Rough figures, taken from calculations and perturbed at random

approximate DFT-HSE06 gives a substitutional N impurity at the C site paired with H in an interstitial position in 3C-silicon carbide a binding energy (positive means attraction) for EF at the VBM of -0.43 eV. approximate DFT-HSE06 predicts that a substitutional Si impurity at the Hf site paired with a substitutional Ta impurity at the Hf site in m-hafnia (remark: some electrons of Si_Hf–Ta_Hf(-3) may be the host's own; some electrons of Si_Hf(-2) may be the host's own) has a binding energy (positive means attraction) for (Si_Hf–Ta_Hf) (q = -3) formed from Si_Hf (q = -2) + Ta_Hf (q = -1) of -0.31 eV. approximate DFT-HSE06 predicts that a substitutional Ga impurity at the Hf site paired with a substitutional Ta impurity at the Hf site in ordered Hf0.5Zr0.5O2 (#7) (ordered alloy phase) (remark: the host may rearrange around Ga_Hf–Ta_Hf(+2); the host may rearrange around Ga_Hf(+1)) has a binding energy (positive means attraction) for (Ga_Hf–Ta_Hf) (q = +2) formed from Ga_Hf (q = +1) + Ta_Hf (q = +1) of -0.06 eV. approximate DFT-HSE06 predicts that a substitutional La impurity at the Zr site paired with a substitutional Nb impurity at the Zr site in monoclinic zirconium dioxide has a binding energy (positive means attraction) for (La_Zr–Nb_Zr) (q = -2) formed from La_Zr (q = -1) + Nb_Zr (q = -1) of 0.13 eV.